Approximate values from a learned model for known or invented materials

W2FeSi in P4/mmm | ML-r²SCAN | absolute spin polarisation at the Fermi level: 0 %
Y2Nb4BPd2Ru6 in P-3m1 | ML-r²SCAN | absolute spin polarisation at the Fermi level: 5 %